Surrogate-model predictions

{"compound": "monoclinic HfO2", "space_group": "P21/c", "system": "single Sc atom replacing Hf with interstitial Be as its nearest neighbour", "method": "estimated HSE06", "remark": "shallow levels aren't counted", "thermodynamic charge transition level (+1/-1) from the valence band [eV]": 4.66}
{"compound": "3C-SiC", "system": "complex of a Be atom occupying a Si site and an In atom occupying a Si site", "method": "ML-estimated HSE06", "binding energy (positive if they attract) (Be_Si(0) + In_Si(-1) → Be_Si–In_Si(-1)) [eV]": 0.41}